Predictions of a model fitted to DFT for known or invented materials (not first-principles results):

junction between β-Al0.5Ga1.5O3 and β-InYO3, coherently strained to (010)-oriented β-Al0.75Ga1.25O3 by an ML model of a dielectric-dependent hybrid with spin–orbit coupling (remark: this method failed a lab check) → CBM of β-InYO3 relative to β-Al0.5Ga1.5O3 -0.30 eV
WMoO6 [R3m], (10-17) surface by ML-r2SCAN meta-GGA → surface energy σ 0.51 J m⁻²
LaYSn2O7 [Fd-3m, #227] by ML-r2SCANh (remark: without LO-TO splitting) → highest Γ-point phonon frequency 735 1/cm
CoNiO2 [C2/m, #12], (1 1 -2) surface, from the bulk band edges by ML-r2SCAN+U → IP 4.83 eV
YPd2GaSi [P4/nmm, #129] by ML-r2SCAN meta-GGA → shear modulus 37.5 GPa
AgGaCO4 [R3c, #161] by ML-r2SCAN meta-GGA → electronic dielectric constant 2.96
LaLuTi3O9 [P21/c], (100) surface, from the bulk band edges by ML-r2SCAN meta-GGA → IP 6.62 eV
junction between AgTa0.75Nb0.25O3 and AgTa0.5Sb0.5O3, coherently strained to (001)-oriented LaScO3 by an ML model of a dielectric-dependent hybrid with spin–orbit coupling (remark: this method failed a lab check) → VBM of AgTa0.75Nb0.25O3 relative to AgTa0.5Sb0.5O3 0.32 eV
CdAl2Se4 [I-4, #82] by ML-r2SCAN+rVV10 (remark: without LO-TO splitting) → highest Γ-point phonon frequency 384 1/cm
Cu2Al2TeS3 [C2], interstitial H by ML-r2SCAN with HSE06 band edges (remark: further charges may be stable) → E(-/0) - E_VBM 1.15 eV
amorphous 78.1SiO2–15MgO–7Al2O3 (mol%) by ML-r2SCAN meta-GGA (remark: a learned potential made the glass) → ΔEf -2.93 eV per atom
LiTa3Os4 [P4/mmm] by ML-r2SCAN meta-GGA → shear modulus 142 GPa
InSnTaS6 [C2, #5], V_S^0, S-rich by ML-r2SCAN meta-GGA → formation enthalpy 1.16 eV
amorphous Ga0.6Hf0.4O1.7 on 4H-SiC by ML-r2SCAN with hybrid band edges (remark: a learned potential made the glass; this method failed a lab check) → CBM of Ga0.6Hf0.4O1.7 relative to 4H-SiC -0.08 eV
Fe4N(100) (Pm-3m) grown on Bi12SiO20(110) (I23) by ML-r2SCAN+rVV10 (remark: this method failed a lab check) → work of separation 2.18 J m⁻²
junction between InAs0.75P0.25 and GaAs, coherently strained to (001)-oriented AlAs0.25P0.75 by ML-HSE06 with spin–orbit coupling (remark: this method failed a lab check) → VBM of InAs0.75P0.25 relative to GaAs 0.24 eV